Surrogate-model predictions

Calculations on cubic Laves phase YNi2(100)/tetragonal Zr3GeO8(001) with surrogate r2SCAN+rVV10 (remark: this method failed a lab check: work of separation) yield a work of separation per unit area of 2.67 J/m2.
Calculations on post-perovskite CaPtO3(010)/orthorhombic Ba2ZnAs2(110) with surrogate r2SCAN+rVV10 yield a work of separation per unit area of 1.98 J/m2.
Calculations on D022 NbGa3(001)/hexagonal Mg(10-10) with surrogate r2SCAN+rVV10 yield a work of separation per unit area of 2.1 J/m2.
Calculations on tetragonal SrNb4O6(001)/hexagonal NbN(10-12) with surrogate r2SCAN+rVV10 yield a work of separation per unit area of 2.56 J/m2.